Predictions of a model fitted to DFT for known or invented materials:

According to ML-DFT (r2SCAN), Cu4C3 (R-3m) has a Debye temperature θ_D of 477 K.
At the ML-DFT (r2SCAN) level, TiSnS4 (Cmmm) shows a Debye temperature θ_D of 317 K.
According to ML-DFT (r2SCAN), Pu2Zn17 (R-3m) has a Debye temperature θ_D of 339 K.
According to ML-DFT (r2SCAN), SrRh4B4 (P4_2/n) has a Debye temperature θ_D of 478 K.
According to ML-DFT (r2SCAN), strontium metaantimonate (P-31m) has a Debye temperature θ_D of 418 K.
According to ML-r2SCAN+rVV10, K3La2Co2Hg3Te (Cm) has a Debye temperature θ_D of 149 K.
According to ML-DFT (r2SCAN), Sr2Au3In4 (P-62m) has a Debye temperature θ_D of 178 K.
At the ML-DFT (r2SCAN) level, Ba2BiIn (P4/mmm) shows a Debye temperature θ_D of 157 K.